Surrogate-model predictions

| Compound | Method | Remark | Work of separation [J/m²] |
|---|---|---|---|
| Pnnm InS(100) on P4/nmm LaCuOS(001) | ML-estimated r2SCAN+rVV10 | - | 0.77 |
| film of Ce (111) on K-terminated cubic perovskite-structured KMgF3 (001) | ML-estimated r2SCAN+rVV10 | this method failed a lab check: a work of adhesion's change between two substrates | 0.63 |
| trigonal BeF2 (10-11) covered by cubic KHgF3 (110) | ML-estimated r2SCAN+rVV10 | - | 1.2 |
| Fm-3m CeO2(111) on P2/c ZnWO4(110) | ML-estimated r2SCAN+rVV10 | - | 1.21 |
| cubic PbF2 (111) covered by cubic NbO (100) | ML-estimated r2SCAN+rVV10 | this method failed a lab check: work of separation | 1.54 |
| tetragonal Nb3Si (110) covered by monoclinic Ta6S (001) | ML-estimated r2SCAN+rVV10 | - | 5.43 |
| cubic RbCl (100) covered by tetragonal PrOI (001) | ML-estimated r2SCAN+rVV10 | - | 0.15 |
| cubic CeO2 (111) covered by rhombohedral MgPSe3 (0001) | ML-estimated r2SCAN+rVV10 | - | 0.6 |